Compound  Symmetry  Method  Formation energy [eV per atom]
Tl2YInI6  R3  ML-r2SCAN+rVV10  -0.99
K3GdSi3O8(OH)2  Pnma  ML-r2SCAN  -2.68
ZnSiPt4  P4/mmm  ML-r2SCAN  -0.59
NbMnAlN  Pmm2  ML-r2SCAN  -0.74